Estimates for ideal, clean interfaces

film of AgMg(110) on sinoite-structured disilicon dinitride oxide (110) by estimated r2SCAN+rVV10 (remark: this method failed its lab check) => work of interfacial separation per unit area 1.9 J/m²
Mn5Si3-type Y5Si3(0001) on indium monoselenide (0001) [P-6m2] by estimated r2SCAN+rVV10 (remark: this method failed a lab check: work of separation) => interface separation energy 2.2 J/m²
CsCl-type HoHg(111) on hexagonal tungsten carbide (10-11) by estimated r2SCAN+rVV10 => interface separation energy 3.1 J/m²
orthorhombic SrNbO3(010) on rock-salt nickel oxide (100) by estimated r2SCAN+rVV10 (remark: this method failed a lab check: work of separation) => interface separation energy 2.4 J/m²
orthorhombic YGe(010) on hexagonal cobalt(0001) by estimated r2SCAN+rVV10 => interface separation energy 3.2 J/m²
orthorhombic rhodium(III) oxide (001) on cubic xenon(110) by estimated r2SCAN+rVV10 => interface separation energy 0.3 J/m²
hexagonal cadmium selenide (11-20) on M'-GdTaO4(010) by estimated r2SCAN+rVV10 => interface separation energy 0.6 J/m²
perovskite potassium magnesium hydride (100) on chalcopyrite magnesium germanium phosphide (001) by estimated r2SCAN+rVV10 => interface separation energy 1.4 J/m²